Learned estimates of DFT results

Formula & Space group & Theory & Result \\
\hline
Mo3Ga2C & P4132, #213 & ML-r2SCAN & imaginary part of the interband dielectric function at 0.5 eV 96 \\
La8Al16Cu3Pd12Rh & R-3m, #166 & ML-r2SCAN & average acoustic velocity 2.45 km/s \\